Estimates for ideal, clean interfaces

{"formula": "tetragonal TiAl (001)/rock-salt TbAs (100)", "xc": "surrogate r²SCAN+rVV10", "work of separation [J m-2]": 3.03}
{"formula": "tetragonal FePt (001)/hexagonal Tm (10-11)", "xc": "surrogate r²SCAN+rVV10", "work of separation [J m-2]": 4.19}